# Learned estimates of DFT results for materials that may not exist

| crystal | symmetry | theory | result |
|---|---|---|---|
| Fm-3m MnSe(100)/Pbca HfO2(010) heterojunction | - | ML-r2SCAN+rVV10 with HSE06 band edges | CBM of MnSe relative to HfO2 -0.41 eV |
| HfSeS | P21/m | ML-r2SCAN+rVV10 and r2SCAN | mean polar LO phonon energy 28.8 meV |
| SrGa2Ag5Ge2 | P-6, No. 174 | ML-DFT-r2SCAN | absorptive part of the interband relative permittivity at 1.5 eV 24.8 |
| Ca5Mo3O14 | P-1, No. 2 | ML-r2SCAN shifted to the HSE06 gap | index of refraction n for 589 nm light 2.21 |